- amorphous Zn46Si30In24 oxide: ML-r2SCAN+rVV10 (remark: a learned potential made the glass) density (d) 4.8 g/cm^3
- triclinic C17H15BF2N2O2 (P-1, No. 2): ML-r2SCAN+rVV10 E_form -0.3 eV/atom
- orthorhombic CuRbSe4 (P2_12_12_1, No. 19), (010) surface: ML-r2SCAN *OH adsorption energy ΔE from r2SCAN 0.6 eV
- amorphous Bi0.9Ge0.1OxNy (N/(N+O) = 0.47): ML-r2SCAN (remark: a learned potential made the glass) static dielectric constant ε_0 27
- tetragonal Zn4TiBa2 (P4/nmm, No. 129): ML-r2SCAN predicted energy band gap 0.0 eV
- elemental silver (Ag), single niobium impurity atom: ML-r2SCAN enthalpy of solution from the pure element 1.8 eV
- trigonal MnTlAs3Se6 (P31c, No. 159): ML-r2SCAN shear modulus 9 GPa
- aluminum(111) on calcium tungstate (001): ML-r2SCAN+rVV10 (remark: this method failed a lab check) reversible work per unit area to separate the interface into two free surfaces 0.6 J m⁻²
- cubic Fe4Tl3Na6Rb3F24 (Ia-3d, No. 230): ML-r2SCAN, quasi-harmonic to first order average linear CTE at 300 K (r2SCAN) 31 ppm/°C
- amorphous Y2O3/SrO-doped SiO2 (13.6 mol% Y2O3 and 8 mol% SrO): ML-r2SCAN (remark: a learned potential made the glass) energy of formation -3.2 eV/atom
- PdSn4 on GaN(0001): ML-r2SCAN interfacial energy per unit area (γ_int) 1.3 J m⁻²
- monoclinic GaAgP3 (C2/m, No. 12), (31-2) surface, from the bulk band edges: ML-HSE06 E_vac − E_VBM 5.2 eV
- Ru(Na) alloy at 450 K: ML-r2SCAN free energy change per solute atom on segregation from the bulk to grain boundaries -1.0 eV
- amorphous Zr0.69Hf0.31OxNy (N/(N+O) = 0.23): ML-r2SCAN+rVV10 (remark: a learned potential made the glass) density (d) 6.9 g/cm^3
- Mg3WN4 (I4/mmm): ML-r2SCAN E_form -0.9 eV/atom
- Ti3Tl deposited on a-Al2O3: ML-r2SCAN (remark: a learned potential made the glass; this method failed a lab check) gate electrode EWF 3.9 eV